1. Ru3Ir5 (space group Cmmm): ML-r²SCAN Poisson's ratio 0.235
2. triclinic CaGe2O5: ML-r²SCAN Poisson's ratio 0.281
3. calcium ruthenium phosphide (CaRuP4) (space group Cmmm, No. 65): ML-r²SCAN Poisson's ratio 0.253
4. intermetallic Ca5Bi3 (space group P63/mcm, No. 193): ML-r²SCAN+rVV10 Poisson's ratio 0.208
5. intermetallic YAgPdGa2 (space group Imm2, No. 44): ML-r²SCAN Poisson's ratio 0.388
6. Al2B6Ge3 (space group P4/nnc, No. 126): ML-r²SCAN+rVV10 Poisson's ratio 0.224
7. ScNbGaGe3 (space group Amm2): ML-r²SCAN Poisson's ratio 0.206
8. ClGdTe (space group P4/nmm, No. 129): ML-r²SCAN+rVV10 Poisson's ratio 0.274
9. La2MgNiRhSi3 (space group Amm2, No. 38): ML-r²SCAN Poisson's ratio 0.260
10. In11AgSe17 (space group C2/c): ML-r²SCAN+rVV10 Poisson's ratio 0.322
11. O9Te3Y2 (space group P63/m, No. 176): ML-r²SCAN Poisson's ratio 0.241
12. gold bismuth oxide (AuBiO4) (space group I41md, No. 109): ML-r²SCAN+U Poisson's ratio 0.358
13. Ho5Pd5Ta3Te2Tl3 (space group P31m, No. 157): ML-r²SCAN+rVV10 Poisson's ratio 0.314
14. C12H16Br2CuN4O2 (space group P-1, No. 2): ML-r²SCAN+rVV10 Poisson's ratio 0.309
15. titanium vanadium germanide (Ti2V2Ge3) (space group C2/m, No. 12): ML-r²SCAN Poisson's ratio 0.247
16. intermetallic Ti6Mn3Mo (space group I4/mcm, No. 140): ML-r²SCAN+rVV10 Poisson's ratio 0.330